Neural-network predictions for known or invented materials.

* monoclinic Ca6NbIn2 in C2/m, No. 12: ML-r2SCAN resistivity times mean free path along worst axis 70 ×10⁻¹⁶ Ω m²
* tetragonal MgIn2Sn in P4/mmm, No. 123: ML-r2SCAN resistivity times mean free path along worst axis 9.1 ×10⁻¹⁶ Ω m²
* monoclinic Y3Ir3Si in C2/m, No. 12: ML-r2SCAN resistivity times mean free path along worst axis 47.0 ×10⁻¹⁶ Ω m²
* tetragonal PtY2Ag6 in P4/mmm, No. 123: ML-r2SCAN resistivity times mean free path along worst axis 20.3 ×10⁻¹⁶ Ω m²
* orthorhombic Zr5Ge4 in Cmce, No. 64: ML-r2SCAN resistivity times mean free path along worst axis 30.6 ×10⁻¹⁶ Ω m²
* orthorhombic Sr3Rh4Ga2Si2 in Immm, No. 71: ML-r2SCAN resistivity times mean free path along worst axis 52 ×10⁻¹⁶ Ω m²
* MnC2 in P6422: ML-r2SCAN resistivity times mean free path along worst axis 61 ×10⁻¹⁶ Ω m²
* monoclinic Mg8ScGa2 in C2/m, No. 12: ML-r2SCAN resistivity times mean free path along worst axis 20.4 ×10⁻¹⁶ Ω m²